Properties predicted by machine learning for possibly hypothetical materials (not first-principles results).

Sr3P2 (Ia-3), Sr migration by the interstitial mechanism, charge: 2, path: the easiest
functional: ML-r²SCAN on a learned potential's paths
migration barrier: 0.82 eV

MgV2Si21O48 (C2), Mg migration by the vacancy mechanism, charge: 3, path: the easiest
functional: ML-HSE06 on a learned potential's paths
migration barrier: 2.26 eV

Pd(SO3)2 (#14), palladium vacancy hopping, ion charge: 2, path: the easiest
functional: ML-r²SCAN+rVV10 on a learned potential's paths
migration barrier: 1.76 eV

LuCu3O6 (C2/m), Lu migration by the vacancy mechanism, charge: 2, path: the easiest
functional: ML-HSE06 on a learned potential's paths
migration barrier: 2.35 eV

silver thioarsenate (#31), silver vacancy hopping, ion charge: 1, path: the easiest
functional: ML-r²SCAN on a learned potential's paths
migration barrier: 0.33 eV

RuGa2 (Fddd), Ga migration by the vacancy mechanism, path: the easiest
functional: ML-HSE06 on a learned potential's paths
migration barrier: 0.54 eV

alpha-molybdenum monoboride, boron vacancy hopping, path: the easiest
functional: ML-r²SCAN on a learned potential's paths
migration barrier: 1.08 eV

Y4Sc15Ge8Se8 (#122), scandium vacancy hopping, path: the easiest
functional: ML-r²SCAN on a learned potential's paths
migration barrier: 1.45 eV

MgSi2 (R-3m), Si migration by the vacancy mechanism, path: the easiest
functional: ML-r²SCAN on a learned potential's paths
migration barrier: 0.26 eV

gallium nitride (#216), gallium vacancy hopping, ion charge: 3, path: the easiest
functional: ML-r²SCAN on a learned potential's paths
migration barrier: 2.12 eV

BaCaV2O7 (Pnma), Ca migration by the vacancy mechanism, charge: 2, path: the easiest
functional: ML-HSE06 on a learned potential's paths
migration barrier: 1.30 eV

CdZn7S8 (#216), diffusion of interstitial zinc, ion charge: 2, path: the easiest
functional: ML-HSE06 on a learned potential's paths
migration barrier: 0.84 eV